Wherever a method is named below, the value is a machine-learned estimate of what it would give, not a calculation or measurement. Some random noise has been added.

ML-predicted HSE06 | the nearest-neighbour configuration of the B adatom and an added Cl atom on top of the layer in monolayer WS2 | pair binding energy (neutral charge states, negative if unbound) | 3.7 eV
Question: For interstitial Zn and the Sn-on-W substitution side by side in bulk 2H-WS2, what is the binding energy (cost of moving the two defects far apart, all species neutral) in ML-predicted HSE06? Answer: 1.8 eV.
Next is substitutional Cu on the In site and vanadium at a site normally held by Ga side by side in InGaAs2 (P-4m2) (remark: all defects neutral), where ML-predicted HSE06 puts the defect-defect binding energy at 0.8 eV.
Estimated defect-defect binding energy for the first-neighbour pair formed by Al occupying one Ga site and B on the Ga sublattice in wurtzite GaN (remark: all defects neutral) (ML-predicted HSE06): 0.8 eV.
With the ML-predicted HSE06 functional, the neutral-state binding energy for an extra Pd atom between lattice sites and the Cr_i defect in adjacent positions in the tetragonal SrTiO3 lattice works out to 1.57 eV.
In ML-predicted HSE06, the pair binding energy (energy of the isolated neutral defects minus that of the neutral pair) associated with the first-neighbour pair formed by Mo at an interstitial site and interstitial Mn in HfO2 (P21/c) is about 0.48 eV.
In ML-predicted HSE06, the pairing energy (isolated neutral defects minus neutral pair, positive if bound) associated with a defect pair in HfSiO4 (I41/amd) with substitutional Ge on the Si site next to an interstitial F atom is about 0.98 eV.
At the ML-predicted HSE06 level, the pairwise binding energy for the O monovacancy and one Au atom in place of a host Hf atom in adjacent positions in the HfO2 (P21/c) lattice (remark: all defects neutral) is about 6.49 eV.
ML-predicted HSE06 | one Te atom in place of a host O atom next to the O monovacancy in hafnon, HfSiO4 (remark: all defects neutral) | binding energy | 1.0 eV
System: a pair of adjacent defects in HfO2 (P21/c) comprising a single Ag atom replacing Hf and the O monovacancy (remark: all defects neutral); functional: ML-predicted HSE06; defect-pair binding energy: about 6.6 eV.
The table lists the ML-predicted HSE06 neutral-pair binding energy for Re on the Si sublattice with F substituting for C as its nearest neighbour in 3C-SiC as 1.8 eV.
The ML-predicted HSE06 number for the neutral-pair binding energy (positive when the pair is more stable than its separate neutral parts) of a single La vacancy with substitutional Zn on the La site as its nearest neighbour in LaAlO3 (R-3c) is -0.6 eV.
ML-predicted HSE06 | the Cl interstitial as a nearest neighbour of the Pt-on-Cu substitution in Cu2O | pair binding strength (energy by which the neutral pair lies below its separate neutral constituents) | 1.3 eV
Q: What is the ML-predicted HSE06 binding energy (separated minus paired, all defects neutral) for a complex of Se on the C sublattice and P substituting for Si at nearest-neighbour separation in SiC (F-43m)? A: 1.2 eV.
For rutile TiO2 containing the Sc_i defect and the H interstitial as nearest neighbours, the neutral-pair binding energy at the ML-predicted HSE06 level of theory is about -0.3 eV.
If ML-predicted HSE06 is used for one Cd atom in place of a host Sc atom directly beside Pt at an interstitial site in bixbyite Sc2O3, the resulting pair binding strength (energy by which the neutral pair lies below its separate neutral constituents) is 4.42 eV.
